YScTi4Se9S6 [C2/m]
functional: ML-DFT-r2SCAN
ion-clamped dielectric constant (r²SCAN): 10

Nb3AsO10 [P1]
functional: ML-DFT-r2SCAN
ion-clamped dielectric constant (r²SCAN): 5.0

AcMgInS4 [Imma]
functional: ML-DFT-HSE06
electronic part of the relative permittivity (ε_el): 5.3

SrCuCrS3 [Cmcm]
functional: ML-HSEsol
electronic part of the relative permittivity (ε_el): 7.7